Machine-learning estimates, not calculations

orthorhombic ZrTe₅ (010)/A15 Nb₃Au (100) interface by ML-predicted r²SCAN+rVV10 → work per unit area to separate the interface into two free surfaces 1.98 J m⁻²